Rough figures, taken from calculations and perturbed at random.

Property: unrelaxed work of separation; system: the Co (0001)/monolayer GaS contact; approximate r2SCAN+rVV10 value: 1.3 J/m².
[approximate r2SCAN meta-GGA] The unrelaxed work of separation for largely disordered LuY on amorphous ZrO2 (remark: a learned potential made the glass) is 5.81 J/m².
We consider CuTi on amorphous SiO2 (remark: a learned potential made the glass), for which the approximate r2SCAN meta-GGA unrelaxed work of separation is about 1.93 J/m².
With exchange and correlation described by approximate r2SCAN meta-GGA, the unrelaxed work of separation for crystalline CuNi on amorphous ZrO2 (remark: a learned potential made the glass) is 1.22 J/m².
Using approximate r2SCAN meta-GGA, we find that the unrelaxed work of separation for a-Al<sub>2</sub>O<sub>3</sub> with a CuTa metal gate (remark: a learned potential made the glass) is about 1.96 J/m².
If you need the unrelaxed work of separation for a-ZrO<sub>2</sub> with a V<sub>3</sub>In metal gate (remark: a learned potential made the glass), approximate r2SCAN meta-GGA gives 1.2 J/m².
In the case of a-HfO<sub>2</sub> with a crystalline IrNi metal gate, with 4.5 O/nm² at the interface (remark: a learned potential made the glass), the unrelaxed work of separation from approximate r2SCAN meta-GGA is 1.8 J/m².
Method: approximate r2SCAN meta-GGA; property: unrelaxed work of separation; structure: a-HfSiO<sub>4</sub> with a largely disordered Ba<sub>3</sub>Y metal gate, with 2 O/nm² at the interface (remark: a learned potential made the glass); value: 2.37 J/m².
Question: For a-SiO<sub>2</sub> with a Ta<sub>3</sub>Hf metal gate (remark: a learned potential made the glass), what is the unrelaxed work of separation in approximate r2SCAN meta-GGA? Answer: about 2.77 J/m².
The approximate r2SCAN meta-GGA data give the unrelaxed work of separation for a-Al<sub>2</sub>O<sub>3</sub> with a Ta<sub>3</sub>Os metal gate (remark: a learned potential made the glass) as 2.9 J/m².
Note on a-Al<sub>2</sub>O<sub>3</sub> with a Sn<sub>3</sub>W metal gate (remark: a learned potential made the glass): unrelaxed work of separation with approximate r2SCAN meta-GGA is 0.6 J/m².
Approximate r2SCAN+rVV10 predicts the unrelaxed work of separation for the Al (111)/monolayer α-In<sub>2</sub>Se<sub>3</sub> (octahedral In down) contact to be about 0.54 J/m².
